Properties predicted by machine learning (not simulated directly)

We ran ML-PBEsol on the (001) surface of Hf2Ga2N (space group P4/mmm) and found that its E$_{surf}$ is 1.03 J m-2.

When the VS$_2$–1L ZrSe$_3$ interface is calculated with ML-r2SCAN+rVV10 with HSE06 band edges (remark: this method failed a lab check), the n-SBH is 0.90 eV.

When NiCu$_2$Ge (space group Pmmn, No. 59) is calculated with ML-r2SCAN, the Drude plasma energy ħΩ_p is 6.15 eV.

When Fd-3m YRh2(100) on I4/mcm W5Si3(110) is calculated with ML-r2SCAN+rVV10 (remark: this method failed a lab check), the separation work is 4.33 J m-2.

We ran ML-r2SCAN+rVV10 on Pd(001) on YOF(0001) (rhombohedral oxyfluoride structure) (remark: this method failed a lab check) and found that its ideal work of separation (W$_{sep}$) is 0.61 J m-2.

We ran ML-r2SCAN+U on the (001) TaMnBiO$_5$ surface (space group Pbam, No. 55) (from the bulk band edges) and found that its valence band maximum below the vacuum level is 4.83 eV.

We ran ML-r2SCAN on Ag/Sc site exchange in Sc$_{12}$Ag$_3$Ti (space group P4/mmm, No. 123) (charge: 0) and found that its energy cost of swapping two nearby atoms is 0.57 eV.

We ran ML-r2SCAN+rVV10 with HSE06 band edges on Fm-3m PrH2(111) on F-43m BP(110) (remark: this method failed a lab check; 4f levels left out) and found that its n-SBH is 1.18 eV.